Values estimated by a neural network for possibly hypothetical materials (not first-principles results).

Q: What does ML-r²SCAN with HSE06 band edges give for YH2 on Cd2SeTe(001) (remark: this method failed a lab check)?
A: The electron barrier is -0.3 eV.

Q: What does ML-r²SCAN with HSE06 band edges give for Ti3Pd5 on ZnTe(001) (remark: this method failed a lab check)?
A: The electron barrier is 1.2 eV.

Task: estimate the ML-r²SCAN with HSE06 band edges result for Ru2B3 on AlGaN2(10-10) (remark: this method failed a lab check).
Answer: electron barrier 1.7 eV

Q: What does ML-r²SCAN with HSE06 band edges give for Rh2P on AlN(10-10) (remark: this method failed a lab check)?
A: The electron barrier is 2.6 eV.

Q: What does ML-r²SCAN with HSE06 band edges give for Nb3Os on Ge(110) (remark: this method failed a lab check)?
A: The electron barrier is 0.5 eV.

Q: What does ML-r²SCAN with HSE06 band edges give for TaCr2 on AlP(001) (remark: this method failed a lab check)?
A: The electron barrier is 0.7 eV.

Task: estimate the ML-r²SCAN with HSE06 band edges result for CoIn2 on O-terminated diamond(111) (remark: this method failed a lab check).
Answer: electron barrier 4.0 eV

Task: estimate the ML-r²SCAN with HSE06 band edges result for Hf2Pd on Si(111), with F segregation (remark: this method failed a lab check).
Answer: electron barrier 0.4 eV